Estimates for ideal, clean interfaces

| Crystal | Functional | Remark | Work of separation [J/m²] |
|---|---|---|---|
| Co2B(110) on a HoTe(100) substrate | estimated r²SCAN+rVV10 | - | 2.54 |
| Fm-3m LiI(100) on P63/mmc LaSeF(10-12) | estimated r²SCAN+rVV10 | - | 0.67 |
| RuAl(100) on a MnPt(101) substrate | estimated r²SCAN+rVV10 | - | 4.61 |
| TaC(100) on a WSi2(001) substrate | estimated r²SCAN+rVV10 | - | 3.84 |
| Cu6Sn5(110) on a NdSe(100) substrate | estimated r²SCAN+rVV10 | - | 1.42 |
| SrNbO3(100) on a Zr5Al3C(10-10) substrate | estimated r²SCAN+rVV10 | - | 2.12 |
| YB4(100) on a K2PdCl6(111) substrate | estimated r²SCAN+rVV10 | this method failed a lab check: work of separation | 1.56 |
| Hf2Ge(101) on a Ti2O3(01-12) substrate | estimated r²SCAN+rVV10 | - | 2.25 |
| R-3m Cs2O(0001) on P42/nmc ZrO2(101) | estimated r²SCAN+rVV10 | - | 0.4 |
| Nb3Se4(10-10) on an InSe(0001) (P-6m2) substrate | estimated r²SCAN+rVV10 | this method failed a lab check: work of separation | 0.64 |
| fcc Co(100) on a Te2SO7(010) substrate | estimated r²SCAN+rVV10 | this method failed a lab check: work of separation | 0.43 |
| Pm-3m ScPt(110) on Fm-3m AgBr(100) | estimated r²SCAN+rVV10 | this method failed a lab check: work of separation | 1.4 |
| LiCl(110)–Ag(111) interface | estimated r²SCAN+rVV10 | this method failed a lab check: a work of adhesion's change between two substrates | 0.44 |
| Cu3TaTe4(100) on a Ba2MgWO6(100) substrate | estimated r²SCAN+rVV10 | - | 0.97 |
| FeAl3Si2(100) on a RuTe2(100) substrate | estimated r²SCAN+rVV10 | this method failed a lab check: work of separation | 1.4 |
| NbAu2(11-20) on a Zr3Te(110) substrate | estimated r²SCAN+rVV10 | - | 4.05 |